Estimates, from a fitted model

Table. ML-estimated band gap [electron volts].
Zn₆S₅Br₂, 2.90
DyCr₀.₉Co₀.₁O₃ (dysprosium chromium cobalt oxide), 2.95
EuI3, 1.71
ordered AgS₁.₅Se₀.₅, 1.85
La₈Ru₇Se₂₂ (lanthanum ruthenium selenide), 0.35
Co3Bi6S10I [Pnma], 0.77
K₁₀Cd₄Ge₄S₁₇, 3.08
Ba₀.₀₁Mg₀.₉₉Se (barium magnesium selenide), 4.62